Surrogate-model predictions

* m-HfO2, N on O's site next to a vacancy of O: ML-estimated HSE06 (remark: shallow levels aren't counted) ε(0/-1) referenced to the valence band edge 4.38 eV